Surrogate-model predictions

* cubic Ca(111)/tetragonal YB$_4$(100) junction: surrogate r²SCAN+rVV10 work of interfacial separation 2.34 J/m^2
* cubic NiAl(110)/tetragonal Nb$_5$Se$_4$(100) junction: surrogate r²SCAN+rVV10 work of interfacial separation 0.79 J/m^2